ML-r2SCAN meta-GGA gives Al4 Pu1 Sc1 (Cm) an orientation-averaged linear expansion coefficient α(300 K) of 12 ppm/K. ML-r2SCAN meta-GGA gives C2 Mo4 Se1 Si1 (P-6m2) an estimated E_gap of 0.0 eV.